Estimates, from a fitted model

Columns: ML-estimated elastic constant C13 [GPa]; ML-estimated enthalpy of formation ΔH_f [eV/atom]
K2Fe3Cl10 (potassium iron chloride): 10.2, -1.4
Zn2In2O5 (zinc indium oxide): 114, -1.8
CO3Sc: 81, -2.7
Mn0.98Mg0.01Ca0.0098Zn0.0002CO3: 76, -1.9
YbCo0.08Mn0.92O3 (ytterbium cobalt manganese oxide): 108, -2.8
Cr0.5F6Os0.5Zn: 33.1, -2.4
Cd5FO12P3 (space group P6_3/m, no. 176): 80, -2.2
Y-Lu compound Y0.98Lu0.02: 20.9, -0.09
BaP2Si2: 37.1, -0.69
In0.38Sc0.62P: 50, -1.1
H0.7F1.3: 4.26, -0.9
GdCoO3 (gadolinium cobalt oxide): 150, -2.6
Eu-Sn compound Eu3Sn: 17.3, -0.60
Ta6Ga3N13 (tantalum gallium nitride): 147, -0.9
Zr-Sn compound ZrSn3: 57, -0.45
ZnIF: 12.2, -1.6
Si3Se: 14.4, -0.23
Cs2In2SnSe5 (cesium indium tin selenide): 13.2, -0.9
CrGe2 (chromium germanide): 59, -0.04
Mg0.93Mn0.07H2O2: 10.2, -1.9
Mg0.99Mn0.01O2H2: 8.3, -1.9
KLuO2 (potassium lutetium oxide) (space group R-3m, no. 166): 37.1, -3.1
Li8Pt3: 32.0, -0.44
As8O (space group P42/mnm): 20.8, -0.15
Tm0.8La0.2: 24.5, -0.07
Sc2FeGe2Pt4: 133, -0.9
Rb2TmVW2O11: 39.3, -2.6